Predictions of a model fitted to DFT for possibly hypothetical materials (not calculations).

[ML-DFT-r2SCAN] Al9Mg2Sr3 (Immm): σ_abs/V for a small spherical nanoparticle in water at λ = 400–700 nm = 11.1 μm²/μm³
[ML-r2SCAN and r2SCAN+rVV10] yttrium(III) telluride (R-3): ionic permittivity = 7.7